Q: What does ML-DFT-r2SCAN give for Y<sub>2</sub>MgSn<sub>2</sub> (P4/mbm)?
A: The solar absorptance α<sub>s</sub> (opaque) is 51 %.

Q: What does ML-DFT-r2SCAN give for ScTi<sub>5</sub>In<sub>2</sub> (Amm2)?
A: The solar absorptance α<sub>s</sub> (opaque) is 43 %.

Q: What does ML-DFT-r2SCAN give for SmEu<sub>5</sub> (P6/mmm)?
A: The solar absorptance α<sub>s</sub> (opaque) is 44 %.

Task: estimate the ML-DFT-r2SCAN result for LaCuPtAl (P-6m2).
Answer: solar absorptance α<sub>s</sub> (opaque) 39 %

Task: estimate the ML-DFT-r2SCAN result for Sr3Rh2Te3 (Cm).
Answer: solar absorptance α<sub>s</sub> (opaque) 66 %

Q: What does ML-DFT-r2SCAN give for Hf6NiRh5 (Immm)?
A: The solar absorptance α<sub>s</sub> (opaque) is 39 %.

Task: estimate the ML-DFT-r2SCAN result for Mg<sub>4</sub>In<sub>2</sub>Ga<sub>2</sub>B<sub>2</sub>Pt<sub>13</sub> (Pmma).
Answer: solar absorptance α<sub>s</sub> (opaque) 38 %

Task: estimate the ML-DFT-r2SCAN result for Y<sub>2</sub>Zr<sub>3</sub>S<sub>6</sub> (C2/m).
Answer: solar absorptance α<sub>s</sub> (opaque) 42 %

Q: What does ML-DFT-r2SCAN give for Sr<sub>4</sub>Au (P4/nmm)?
A: The solar absorptance α<sub>s</sub> (opaque) is 31 %.

Q: What does ML-DFT-r2SCAN give for Y<sub>2</sub>CuInGe<sub>2</sub> (P3m1)?
A: The solar absorptance α<sub>s</sub> (opaque) is 47 %.

Task: estimate the ML-DFT-r2SCAN result for Sr<sub>2</sub>Cu<sub>4</sub>GaSi<sub>3</sub> (P-4m2).
Answer: solar absorptance α<sub>s</sub> (opaque) 36 %

Task: estimate the ML-DFT-r2SCAN result for Sc2GeSe (P4/mmm).
Answer: solar absorptance α<sub>s</sub> (opaque) 56 %